# Estimates from a network trained on simulations for possibly hypothetical materials (not simulated directly)

ML-r²SCAN+U and HSE06 predicts that VO2 in Pnma has a high-frequency dielectric constant ε_∞ of 5.2.
ML-HSE06 predicts that Zn5CaS6 in #12 has a high-frequency dielectric constant ε_∞ of 5.9.